tetragonal PAg₂AlS₄ [I4̄2m]
functional: ML-HSE06
sub-bandgap reflectance: 0.175

orthorhombic Cs₂Se₂O₈ [Fmm2]
functional: ML-HSE06
sub-bandgap reflectance: 0.0455

monoclinic Rb₉Mn₄Tl₃O₂₀ [Cm]
functional: ML-HSE06
sub-bandgap reflectance: 0.077

Tl2PdF6 [P-3m1]
functional: ML-HSE06
sub-bandgap reflectance: 0.086